Estimated by a model fitted to DFT

Within surrogate r2SCAN+rVV10, TiTe<sub>2</sub>(0001) deposited on YNi<sub>2</sub>(100) is found to have an ideal work of separation of 1.62 J m⁻². V<sub>3</sub>Sb(110) deposited on Al<sub>2</sub>TiO<sub>5</sub>(010) was studied in surrogate r2SCAN+rVV10 (remark: this method failed a lab check: work of separation), where its ideal work of separation equals 2.24 J m⁻². Within surrogate r2SCAN+rVV10, P21/c Pd7Se2(001) on Pnma Ir2Si(100) is found to have an ideal work of separation of 3.37 J m⁻². YZn(110) deposited on LaPb<sub>3</sub>(110) was studied in surrogate r2SCAN+rVV10, where its ideal work of separation equals 2.17 J m⁻². Within surrogate r2SCAN+rVV10, P-3m1 AgScSe2(10-10) on Cmcm BaZnOS(001) is found to have an ideal work of separation of 0.89 J m⁻². Within surrogate r2SCAN+rVV10, Fm-3m PbSe(100) on I4/mcm TlInTe2(110) is found to have an ideal work of separation of 0.52 J m⁻². Fd-3m ZnRh2O4(100) on I-42d CdSnAs2(100) was studied in surrogate r2SCAN+rVV10, where its ideal work of separation equals 1.95 J m⁻². Within surrogate r2SCAN+rVV10, ThTe(110) deposited on AgI(100) (remark: this method failed a lab check: work of separation) is found to have an ideal work of separation of 0.85 J m⁻². TiN(001) on PdSi(011) (MnP structure) was studied in surrogate r2SCAN+rVV10 (remark: this method has passed no lab check, and failed one on pairs that react), where its ideal work of separation equals 1.65 J m⁻². Within surrogate r2SCAN+rVV10, PaN(100) deposited on W<sub>2</sub>C(111) is found to have an ideal work of separation of 3.5 J m⁻². Y<sub>2</sub>BiO<sub>2</sub>(101) deposited on As<sub>2</sub>SO<sub>6</sub>(001) was studied in surrogate r2SCAN+rVV10 (remark: this method failed a lab check: work of separation), where its ideal work of separation equals 0.83 J m⁻². Within surrogate r2SCAN+rVV10, P-4m2 InGaP2(100) [zincblende (110)] on R-3m KLaTe2(11-20) is found to have an ideal work of separation of 0.6 J m⁻². rhombohedral Al<sub>2</sub>O<sub>3</sub>(01-12) deposited on MgSb<sub>2</sub>O<sub>6</sub>(101) was studied in surrogate r2SCAN+rVV10, where its ideal work of separation equals 1.54 J m⁻². Within surrogate r2SCAN+rVV10, Pd(110) deposited on CaIn<sub>2</sub>P<sub>2</sub>(0001) (remark: this method failed a lab check: work of separation) is found to have an ideal work of separation of 3.34 J m⁻². Within surrogate r2SCAN+rVV10, the interface between Ni(001) and YVO<sub>4</sub>(110) (zircon structure) (remark: this method failed a lab check: a work of adhesion's change between two substrates) is found to have an ideal work of separation of 1.42 J m⁻². Within surrogate r2SCAN+rVV10, cubic CdSe(110) deposited on NaI(110) is found to have an ideal work of separation of 0.52 J m⁻². Within surrogate r2SCAN+rVV10, P63/mmc Ru(10-10) on Pm-3m TmIn3(100) is found to have an ideal work of separation of 3.52 J m⁻². NiSb(10-10) deposited on Ti(0001) was studied in surrogate r2SCAN+rVV10, where its ideal work of separation equals 3.14 J m⁻². Within surrogate r2SCAN+rVV10, NbRh<sub>3</sub>(100) deposited on Nb<sub>3</sub>S<sub>4</sub>(10-10) is found to have an ideal work of separation of 2.29 J m⁻². SrTl(110) deposited on CaCrO<sub>4</sub>(101) was studied in surrogate r2SCAN+rVV10 (remark: this method failed a lab check: work of separation), where its ideal work of separation equals 1.69 J m⁻². Within surrogate r2SCAN+rVV10, I4/mmm VNi3(001) on Fddd RuGa2(010) (remark: this method failed a lab check: work of separation) is found to have an ideal work of separation of 3.98 J m⁻². Within surrogate r2SCAN+rVV10, ZrMo<sub>2</sub>(110) deposited on Gd<sub>2</sub>BiO<sub>2</sub>(001) is found to have an ideal work of separation of 3.03 J m⁻². Pm-3m Ni3Ge(100) on C2/m ZnV2O6(10-1) was studied in surrogate r2SCAN+rVV10 (remark: this method failed a lab check: work of separation), where its ideal work of separation equals 1.94 J m⁻². tetragonal YSi<sub>2</sub>(001) deposited on TiO<sub>2</sub>(112) [I4<sub>1</sub>/amd] was studied in surrogate r2SCAN+rVV10 (remark: this method failed a lab check: work of separation), where its ideal work of separation equals 0.8 J m⁻².